# Approximate values from a learned model (not first-principles results)

We ran ML-r²SCAN on Mg6Ta6V7Sn6Ir3 (C2/m) and found that its predicted band gap is 0.00 eV. When Li16Mn3Al2O16 (Pbam) is calculated with ML-r²SCAN, the predicted band gap is 1.29 eV.